| Crystal | Space group | System | Method | Result |
|---|---|---|---|---|
| MnOsSb2 | Pmc21 | - | ML-r2SCAN | shear modulus 56 GPa |
| Rb₂Sc₂SnS₆ | C2/m | calculated at 300 K | ML-r2SCAN+rVV10 | isotopically pure lattice thermal conductivity 2.48 W/(m K) |
| MgBa₂F₆(310) | Pbcn | - | ML-r2SCAN | surface energy 0.58 J/m2 |
| Li₇SbSeS | P2₁/c | calculated at 300 K | ML-r2SCAN | isotopically pure lattice thermal conductivity 1.49 W/(m K) |